Rough figures, taken from calculations and perturbed at random

C [Fd-3m], Bi_C with a neighbouring V_C in charge state -1, diamond-cubic by approximate r2SCAN (remark: r2SCAN's barrier changed by -0.99 eV from the smaller supercell to the larger, so it may not be converged in the cell's size) => migration barrier (in all three dimensions) 10.55 eV
ZnO [P63mc], migration of interstitial Pd, wurtzite, charge 0 by approximate r2SCAN => migration barrier (in all three dimensions) 1.07 eV
polar orthorhombic HfO2, diffusing Br interstitials, q = +1 by approximate HSE06 => migration barrier (along [1 0 0]) 1.45 eV
Cu2O, Ga in interstitial configuration, q = +1, cuprite by approximate r2SCAN => kinetic barrier to long-range diffusion (in all three dimensions) 0.07 eV
BeO, interstitial Cr with charge 0, wurtzite, unpaired electrons: 4 by approximate HSE06 => migration enthalpy (in all three dimensions) 1.85 eV
crystalline InGaZnO4, with Ga and Zn ordered in rows, He atom at an interstitial site with charge 0 by approximate HSE06 => migration barrier (along [0 1 0]) 0.72 eV
SiO2, F interstitial, q = -1, α-quartz by approximate HSE06 => migration energy (along [0 0 1]) 0.09 eV
Sc2O3 [Ia-3], Zn migration by the interstitial mechanism, bixbyite, charge 0 by approximate HSE06 => migration barrier (in all three dimensions) 1.02 eV
WSe2 [P63/mmc], Co migration by the interstitial mechanism, bulk 2H, charge 0, unpaired electrons: 1 by approximate HSE06 (remark: At the lowest form or the saddle a carrier is only weakly bound, and spreads over much of the supercell) => kinetic barrier to long-range diffusion (within the (0 0 1) plane) 0.52 eV
Y3Al5O12 [Ia-3d], +3 state of O-site Cl with an adjacent O vacancy, garnet by approximate HSE06 => migration barrier (in all three dimensions) 2.14 eV
In2O3 [Ia-3], Br interstitial with charge -1, bixbyite by approximate r2SCAN (remark: In r2SCAN a form with the displaced host atom further from the guest, or the host further rearranged, lies up to 0.3 eV below the lowest compact form) => kinetic barrier to long-range diffusion (in all three dimensions) 1.71 eV
wurtzite AlN, vacancy-mediated As_N (V_N partner), q = +1 by approximate r2SCAN => migration barrier (within the (0 0 1) plane) 4.76 eV
Ga2O3, diffusing Ge interstitials in the +2 charge state, β-phase by approximate HSE06 => energy barrier for diffusion (excluding formation) (along [0 1 0]) 0.31 eV
ZrO2 [P21/c], Hf migration by the vacancy mechanism, monoclinic, on Zr's site, paired with a vacancy of Zr, charge -4 by approximate r2SCAN => energy barrier for diffusion (excluding formation) (along [0 0 1]) 2.69 eV
zinc-blende GaAs, Zn(i) [0] by approximate HSE06 => rate-limiting migration barrier (in all three dimensions) 1.14 eV
Al2O3, +1 state of mobile interstitial Au, θ-phase by approximate HSE06 => migration enthalpy (along [0 1 0]) 0.3 eV
Cu [Fm-3m], vacancy-mediated Nb diffusion, fcc, on Cu's site, paired with a vacancy of Cu by approximate r2SCAN => kinetic barrier to long-range diffusion (in all three dimensions) 0.42 eV
NiSi2, Ge on the Si site paired with a Si vacancy, fluorite-type by approximate r2SCAN => migration barrier (in all three dimensions) 1.04 eV
ZrSiO4, O-site C with an adjacent O vacancy, q = -2, zircon-type by approximate r2SCAN => long-range migration barrier (in all three dimensions) 3.74 eV
Ge [Fd-3m], interstitial Ti diffusion, diamond-cubic, charge +1, unpaired electrons: 3 by approximate r2SCAN => energy barrier for diffusion (excluding formation) (in all three dimensions) 1.23 eV
GeO2 [P3121], interstitially diffusing As [+3], α-quartz by approximate r2SCAN => rate-limiting migration barrier (along [0 1 0]) 1.31 eV
LaAlO3 [R-3c], migration of interstitial Ag, rhombohedral, charge +1 by approximate r2SCAN => long-range migration barrier (in all three dimensions) 1.13 eV
HfSiO4, +1 state of the Ru interstitial, zircon-type, unpaired electrons: 1 by approximate HSE06 (remark: If the spin changes on the way, to 3 unpaired electrons, the barrier in r2SCAN could be as low as 1.05 eV; If the spin changes on the way, to 3 unpaired electrons, the barrier in HSE06 could be as low as 1.08 eV) => rate-limiting migration barrier (along [0 0 1]) 1.25 eV
ZnS [F-43m], diffusing Al interstitials [+3], zinc-blende by approximate r2SCAN (remark: In r2SCAN a form with the displaced host atom further from the guest, or the host further rearranged, lies up to 0.3 eV below the lowest compact form) => kinetic barrier to long-range diffusion (in all three dimensions) 2 eV